Estimated by a model fitted to DFT

Formula; Theory; Remark; Result
Ba (110) coating on FeSi-type RhSi (001); ML-r²SCAN+rVV10; this method has passed no lab check, and failed one on pairs that react; work of interfacial separation per unit area 2.2 J m-2
K2PtCl4 (201) (P4/mmm)/Cs2PtCl6 (100) (Fm-3m); ML-r²SCAN+rVV10; -; interface separation energy 0.3 J m-2
FePt (100) (P4/mmm)/Cu2CdSiTe4 (110) (I-42m); ML-r²SCAN+rVV10; this method failed a lab check: work of separation; interface separation energy 2.2 J m-2
ZnF2 (101) (P42/mnm)/RbTbSe2 (10-14) (R-3m); ML-r²SCAN+rVV10; -; interface separation energy 0.7 J m-2
Ba (110) coating on Ta-terminated ε-Fe2N-type Ta2N (0001); ML-r²SCAN+rVV10; this method has passed no lab check, and failed one on pairs that react; work of interfacial separation per unit area 2.1 J m-2
Te2SO7 (010) (Pmn21)/Na3OCl (100) (Pm-3m); ML-r²SCAN+rVV10; -; interface separation energy 0.6 J m-2
Rb2CaH4 (001) (I4/mmm)/PrOCl (001) (P4/nmm); ML-r²SCAN+rVV10; -; interface separation energy 0.2 J m-2
Au (111) (Fm-3m)/Nb4AlC3 (0001) (P63/mmc); ML-r²SCAN+rVV10; -; interface separation energy 3.5 J m-2
Al (111) (Fm-3m)/PtGe (011) (Pnma); ML-r²SCAN+rVV10; -; interface separation energy 1.9 J m-2
I-42d CuGaSe2(101) on I-42d CuInSe2(101); ML-r²SCAN+rVV10; -; interface separation energy 0.8 J m-2
YRh2 (100) (Fd-3m)/RbF (100) (Fm-3m); ML-r²SCAN+rVV10; this method failed a lab check: work of separation; interface separation energy 0.8 J m-2
Au (111) coating on Sr-terminated orthorhombic perovskite-type SrHfO3 (010); ML-r²SCAN+rVV10; this method failed a lab check: a work of adhesion's change between two substrates; work of interfacial separation per unit area 0.8 J m-2
I4/mmm Sr4P2O(101) on P21/c ZrO2(110); ML-r²SCAN+rVV10; -; interface separation energy 1.5 J m-2
Ta (100) (Im-3m)/BiF3 (010) (Pnma); ML-r²SCAN+rVV10; this method failed a lab check: work of separation; interface separation energy 2.3 J m-2
ZrSiO4 (110) (I41/amd)/Li2CN2 (101) (I4/mmm); ML-r²SCAN+rVV10; -; interface separation energy 0.7 J m-2
RuB2 (100) (Pmmn)/BiCuS2 (001) (Pnma); ML-r²SCAN+rVV10; this method failed a lab check: work of separation; interface separation energy 1.6 J m-2